Surrogate-model predictions for known or invented materials (not calculations):

Cu5Al3 (space group C2/m) by ML-DFT-r2SCAN => plasma frequency 7.2 eV
Hf11ZrC12 (space group Imm2) by ML-r²SCAN, from the Fermi surface => mean plasma frequency 3.3 eV
BaPd$_2$SnSe$_4$ (space group No. 121) by ML-r²SCAN+rVV10 => plasma frequency 1.9 eV
NbGa$_8$Zn$_2$ (space group No. 12) by ML-DFT-r2SCAN => plasma frequency 4.7 eV
Y6Sc2Ge3IrS4 (space group R-3m) by ML-r²SCAN+rVV10 => plasma frequency 2.4 eV
Ca$_3$Zr$_2$Si$_{10}$ (space group No. 182) by ML-DFT-r2SCAN => plasma frequency 2.9 eV
K$_3$La$_2$U$_3$Sn$_2$Rh$_3$S$_{11}$ (space group No. 123) by ML-r²SCAN+rVV10 => plasma frequency 2.3 eV
La$_6$FeZn$_2$ (space group No. 112) by ML-DFT-r2SCAN => plasma frequency 1.8 eV
TiNi$_7$BeGa$_3$ (space group No. 166) by ML-DFT-r2SCAN => plasma frequency 3.7 eV
ScTa$_4$S$_8$ (space group No. 194) by ML-DFT-r2SCAN => plasma frequency 1.9 eV
PrHf$_4$S$_8$ (space group No. 166) by ML-DFT-r2SCAN => plasma frequency 3.5 eV
IrNi3Rh (space group P-4n2) by ML-DFT-r2SCAN => plasma frequency 4.6 eV
MgAl16Sn6Ir2 (space group I4mm) by ML-DFT-r2SCAN => plasma frequency 3.2 eV
La8Tb4Si9Ge3 (space group Cmcm) by ML-DFT-r2SCAN => plasma frequency 1.7 eV
Sr$_8$GaPSe$_4$ (space group No. 11) by ML-r²SCAN+rVV10 => plasma frequency 0.7 eV
Ba$_2$LaYPd$_4$ (space group No. 6) by ML-DFT-r2SCAN => plasma frequency 3.0 eV